Properties predicted by machine learning for possibly hypothetical materials (not first-principles results):

Within ML-r2SCAN+rVV10, amorphous 95.8TiO2–4.2Sc2O3 (mol%) (remark: a learned potential made the glass) is found to have an elastic modulus of 125 GPa.